Nominal ML-estimated atomic volume of Pr₅O₃: 25 Å³ per atom
Sm2In2N is characterized by a room-temperature ML-estimated average atomic volume of 22.4 Å³.